Estimates from a network trained on simulations for known or invented materials

| Formula | Functional | Remark | per-atom formation energy [eV/atom] |
|---|---|---|---|
| a-In0.5Zn0.35Nb0.15O1.475 | ML-r2SCAN+rVV10 | a learned potential made the glass | -1.9 |
| amorphous Li56Cu28Hf16 oxide | ML-r2SCAN+rVV10 | a learned potential made the glass | -2.3 |
| As28Bi72 metallic glass | ML-r2SCAN+rVV10 | a learned potential made the glass | 0.0 |
| amorphous Ge10Te65Se25 | ML-r2SCAN+rVV10 | a learned potential made the glass | 0.0 |